Calculated results with some random noise added

HfZrO4 (Pc), single La atom replacing Hf as a nearest neighbour of substitutional Al on the Zr site, an ordered alloy by approximate HSE06 (remark: the host may rearrange around Al_Zr–La_Hf(+2); the host may rearrange around Al_Zr–La_Hf(+1)) → +2/+1 level, VBM-referenced 0.47 eV
monoclinic HfO2, C substituting for O with Zr on the Hf sublattice as its nearest neighbour by approximate HSE06 (remark: C_O–Zr_Hf(+6) has rearranged away from the named sites; C_O–Zr_Hf(+6) may not be converged) → +6/+4 transition level relative to the CBM (downward) 3.76 eV